Properties predicted by machine learning (not first-principles results):

At the ML-r²SCAN level, Sr3Au4P4 [Immm] shows a shear modulus of 35.0 GPa.
According to ML-r2SCAN+rVV10, lanthanum sulfide chloride [#59] has a shear modulus of 13.8 GPa.
At the ML-r²SCAN level, HfNb3Mo2C4 [R-3m] shows a shear modulus of 154 GPa.
According to ML-r²SCAN, Y3Ga4Cd2 [#139] has a shear modulus of 45.7 GPa.